crystal, symmetry, method, clamped-ion dielectric permittivity ε(∞)
strontium indium titanium sulfide Sr₂InTiS₅, "Cmc2₁, no. 36", ML-r2SCAN and r2SCAN+rVV10, 6.00
Ag₂Bi₂O₅H₂, "C2/c, no. 15", ML-r2SCAN and r2SCAN+rVV10, 5.37